Surrogate-model predictions

We ran ML-HSE on Ge on Ga's site next to interstitial Li in wurtzite GaN [P63mc] and found that its association energy for neutral defects (energy released on pairing) is -0.47 eV.
We ran ML-HSE on an Al–Te defect pair (Al_{Hf}–Te_{O}) in baddeleyite-type HfO₂ and found that its association energy for (Al_{Hf}-Te_{O})••••• from Al_{Hf}′ + Te_{O}•••••• (energy released on pairing) is 4.01 eV.